# Values estimated by a neural network (not first-principles results)

- Mo3Ga/6H-SiC (0001) metal-semiconductor junction: ML-r2SCAN with HSE06 band edges (remark: this method failed a lab check) Ec − EF at the interface 0.85 eV
- PdGa5/GaN (000-1) metal-semiconductor junction: ML-r2SCAN with HSE06 band edges (remark: this method failed a lab check) Ec − EF at the interface 1.11 eV
- YSb/SiGe (110) metal-semiconductor junction: ML-r2SCAN with HSE06 band edges (remark: this method failed a lab check) Ec − EF at the interface 0.70 eV
- Pt2Ge/GaN (10-10) metal-semiconductor junction: ML-r2SCAN with HSE06 band edges (remark: this method failed a lab check) Ec − EF at the interface 1.09 eV